Estimated by a model fitted to DFT

fluorite ceria, Sc<sub>Ce</sub>-Si<sub>O</sub> associate | estimated hybrid DFT (HSE06) | binding energy (positive if they attract) (Sc_Ce(-1) + Si_O(-2) → Sc_Ce–Si_O(-3)) 0.56 eV
zinc-blende SiGe in F-43m, N on Ge's site next to a vacancy of Ge, an ordered alloy | ML-hybrid DFT (HSE06) | binding energy (positive if they attract) (N_Ge(-1) + v_Ge(-1) → N_Ge–v_Ge(-2)) 1.04 eV
wurtzite GaN in P63mc, C on Ga's site next to Ti on Ga's site | ML-hybrid DFT (HSE06) | binding energy (positive if they attract) (C_Ga(+1) + Ti_Ga(0) → C_Ga–Ti_Ga(+1)) 0.43 eV
carbon (C) in Fd-3m, #227, N<sub>C</sub>-Li<sub>i</sub> associate | estimated hybrid DFT (HSE06) | binding energy (positive if they attract) (between neutral defects) 3.65 eV
β-silicon nitride in P6<sub>3</sub>/m, #176, V<sub>N</sub>-O<sub>i</sub> associate | surrogate hybrid DFT (HSE06) | binding energy (positive if they attract) (between neutral defects) 3.62 eV
monoclinic hafnium oxide, Ti<sub>Hf</sub>-H<sub>i</sub> associate | ML-estimated hybrid DFT (HSE06) | binding energy (positive if they attract) (Ti_Hf(-1) + H_i(+1) → Ti_Hf–H_i(0)) 0.57 eV
InGaZnO4 in P2/m, Al on Ga's site next to Br on O's site, an ordered alloy | estimated hybrid DFT (HSE06) | binding energy (positive if they attract) (between neutral defects) 0.05 eV
monoclinic ZrO2 in P21/c, interstitial F next to interstitial K | ML-estimated hybrid DFT (HSE06) | binding energy (positive if they attract) (F_i(-1) + K_i(+1) → F_i–K_i(0)) 0.66 eV